Surrogate-model predictions

Q: What does ML-estimated HSE06 give for an interstitial Be atom and a single O atom replacing N side by side in wurtzite GaN?
A: The binding energy with the Fermi level at mid-gap is -1.23 eV.